ML-r2SCAN predicts that the (001) Ag4SbS5 surface (space group I4/m) has a vacuum work function of 5.10 eV.